Estimates, from a fitted model

# ML-estimated stiffness coefficient C44 [GPa]; ML-estimated shear modulus [GPa]; ML-estimated bulk modulus [GPa]; ML-estimated heat conductivity [W/(m K)]
Mn₀.₈₁Cr₀.₁₉ [Im-3m]: 111 76 120 9.3
Ca(LiO)₂ [P-3m1]: 65 66 90 11.8
CaHfF₆: 9.9 25.1 45 4.52
Ru₀.₃Mn₀.₇: 120 88 150 14.7
Ni2Rh: 129 92 210 88
Rb₃BiSe₃: 7.8 7.7 14 0.57
HoP₂Ga₂C: 59 64 100 5.3
YO₆: 14.8 15.2 28 1.86